## V9Se13S17 (space group No. 1)
ML-r²SCAN+rVV10 results
E_f: -0.69 eV/atom